Estimates, from a fitted model

# ML-estimated bandgap [eV]; ML-estimated thermal conductivity [W/(m K)]; ML-estimated enthalpy of formation ΔH_f [eV atom⁻¹]; ML-estimated temperature of fusion [K]
RbSrTa2O6(OH) is 3.89 1.80 -2.85 1587
Nd3FeO6 is 2.83 3.21 -3.24 2165
BaTaSi$_3$NO$_8$ is 4.88 2.25 -3.00 1828
K2GeTeO6 is 4.09 3.65 -1.81 1464
K$_{0.6}$Na$_{1.4}$Hg$_3$Sn$_2$S$_8$ is 2.44 0.61 -0.61 871
Ga0.72Sb1.28Te0.15 is 0.67 2.40 -0.21 835
InFe$_4$S$_8$ is 0.54 3.42 -0.56 1261
CsCr$_5$Se$_8$ is 0.78 1.48 -0.83 1432